Machine-learning estimates for possibly hypothetical materials.

ML-r²SCAN gives the (210) surface of Al4Pb3O12 [P4/nbm] a surface energy of 1.17 J/m².

ML-r²SCAN predicts that the Si (001)/YC2 interface, with As segregation has an interface energy of 0.16 J/m².

ML-r2SCAN+rVV10 gives Zr2Ta2Pt [P321] a shear modulus of 60 GPa.

ML-r²SCAN predicts that a PaScTc2(111) slab [Fm-3m] has a surface energy of 1.76 J/m².

an ML model of the study of a defect (r2SCAN, against HSE06's band edges, with one trapped carrier's self-interaction removed) gives a Zn vacancy in ZnAl3SiP5 [P21] (remark: further charges may be stable) a defect's formation energy in mid-gap, under the growth that favours it of 2.09 eV.

ML-r²SCAN predicts that Ni5Cu2Ga [I4/mmm] has a bulk modulus of 197 GPa.

ML-r2SCAN+rVV10 with HSE06 band edges predicts that Cr(110) on SnO2(110) (rutile structure) has an electron barrier of -0.44 eV.

ML-r2SCAN+rVV10 gives amorphous Hf21Mg13Te66 (remark: a learned potential made the glass) a Young's modulus of 32.7 GPa.

ML-r²SCAN gives PdAuF5 [P321] a bulk modulus of 36.1 GPa.

ML-HSE predicts that a C3H10CdNO7P(201) slab [Cc] (from the bulk band edges) has an ionization energy of 7.63 eV.

ML-r²SCAN predicts that ErBiW2O9 [Pnma] has an electronic permittivity by r2SCAN of 4.39.

ML-r2SCAN+U gives Sr3MgPtO6 [P-1] an electron effective mass of 5.4 electron masses.

ML-r²SCAN gives BaMg2NiGa [P3m1] a plasma frequency of 3.84 eV.

ML-r²SCAN predicts that the Si (001)/BeCu interface has an interface energy of 1.22 J/m².

ML-r²SCAN gives Zr4VSb9C2O29 [P1] a hole mass of 6.3 m_e.

ML-r²SCAN gives MnAl31O48 [R3c] (at 300 K) an isotopically pure lattice thermal conductivity of 16.8 W/(m K).

ML-G0W0 with spin-orbit coupling gives NaCrTe2 [P63mc] an estimated band gap of 0.89 eV.

ML-r²SCAN predicts that Ba3Sr2Ca4U3O18 [P21/c] has an electron effective mass of 47 electron masses.

ML-r²SCAN predicts that Ta2Co2ScSb [I-42d] has a hole mass of 0.98 m_e.

ML-r²SCAN gives a V3IrC4(111) slab [Pm-3m] an adsorption energy of F by r2SCAN of -0.69 eV.

ML-r²SCAN gives SrGa12Co3Ir16Pd2 [P-3m1] a shear modulus of 85 GPa.

ML-HSE gives Li3PSe4 [Pmn21] an estimated band gap of 2.82 eV.

ML-r²SCAN gives Ca2CuPtP2 [R-3m] a shear modulus of 46.3 GPa.

an ML model of a dielectric-dependent hybrid+SOC predicts that β-Al0.75Ga1.25O3/β-AlGaO3 on β-Al1.5In0.5O3(010) (remark: this method failed a lab check) has an electron barrier from the first layer into the second of 0.31 eV.

ML-r²SCAN predicts that BaAuGa2Si [Imm2] has an estimated band gap of 0.00 eV.

ML-r2SCAN+rVV10 gives Ta2Bi7Ir2O13 [Cmmm] a bulk modulus of 92 GPa.

ML-r²SCAN gives TaPd4Cu3 [I4/mmm] a phonon-limited resistivity at 300 K of 15.5 μΩ cm.

ML-r2SCAN+rVV10 with HSE06 band edges predicts that single-layer arsenene in contact with Bi (01-12) (remark: this method failed a lab check) has an electron barrier of 0.70 eV.

ML-r2SCAN+rVV10 with HSE06 band edges predicts that P-3m1 MgCl2(0001) on P4/nmm LaOF(101), fit 2 has a valence offset (film less substrate) of -2.53 eV.

ML-r2SCAN+rVV10, without spin-orbit coupling, averaged at 300 K, over all directions predicts that NaLiMg3S4 [Cc] has a mean hole mass of 2.38 mₑ.

ML-HSE predicts that V3ZnN [Cmcm] has an estimated band gap of 0.00 eV.

ML-r²SCAN gives Sc3Al21Ni2BiPt6 [P-3m1] a plasma frequency of 3.96 eV.